Machine-learning estimates, not calculations

ML-HSE06 predicts that a Zr dopant on a Hf site next to a Mn interstitial in orthorhombic HfO<sub>2</sub> (Pca2<sub>1</sub>) (remark: shallow levels aren't counted) has a (4+/3+) defect level above the top of the valence band of 1.49 eV. ML-predicted HSE06 gives a Ti dopant on a Zr site next to a Co interstitial in monoclinic ZrO<sub>2</sub> (P2<sub>1</sub>/c) a binding energy of the complex for (Ti<sub>Zr</sub>–Co<sub>i</sub>)<sup>×</sup> from Ti<sub>Zr</sub>′ + Co<sub>i</sub><sup>•</sup> (positive means attraction) of 0.64 eV. ML-estimated r2SCAN gives Si migration by the interstitial mechanism in Cu2O (Pn-3m) (cuprite, charge 0) a migration barrier of 0.74 eV. estimated r2SCAN predicts that the Te–vacancy pair moving on the Se sublattice in ZnSe (q = +1) has a migration barrier of 2 eV. ML-HSE06 predicts that Cl on C's site next to O on C's site in 3C-SiC (F-43m) (remark: shallow levels aren't counted) has a (5+/3+) defect level below the bottom of the conduction band of 1.84 eV. ML-HSE06 predicts that Li on Ga's site next to a vacancy of Ga in beta-Ga2O3 (C2/m) has a binding energy of the complex for (Li<sub>Ga</sub>–V<sub>Ga</sub>)<sup>×</sup> from Li<sub>Ga</sub>′ + V<sub>Ga</sub><sup>•</sup> (positive means attraction) of 1.21 eV. ML-estimated HSE06 predicts that a B dopant on a Si site next to a Cl dopant on an O site in zircon-type HfSiO<sub>4</sub> has a binding energy of the complex for neutral pair from neutral constituents (positive means attraction) of 7.07 eV. ML-HSE06 gives a Cu dopant on a W site next to a Ti dopant on a W site in tungstenite (WS<sub>2</sub>) (P6<sub>3</sub>/mmc) (remark: shallow levels aren't counted) a (-/2-) defect level above the top of the valence band of 0.71 eV. ML-estimated r2SCAN gives the Cl–vacancy pair moving on the N sublattice in WC-type TaN (P-6m2) a migration barrier of 4.42 eV. ML-HSE06 gives a Nb dopant on a Sc site next to a N interstitial in cubic Sc<sub>2</sub>O<sub>3</sub> (remark: shallow levels aren't counted) a (5+/4+) defect level above the top of the valence band of 0.32 eV. ML-HSE06 gives a Hf dopant on a Ga site next to a Ga monovacancy in GaN a binding energy of the complex for (Hf<sub>Ga</sub>–V<sub>Ga</sub>)′ from Hf<sub>Ga</sub><sup>•</sup> + V<sub>Ga</sub>′′ (positive means attraction) of 1.49 eV. estimated HSE06 gives a Mg dopant on an Y site next to a Zr dopant on an Y site in bixbyite Y<sub>2</sub>O<sub>3</sub> a binding energy of the complex for (Mg<sub>Y</sub>–Zr<sub>Y</sub>)′ from Mg<sub>Y</sub>′ + Zr<sub>Y</sub><sup>×</sup> (positive means attraction) of 0.15 eV.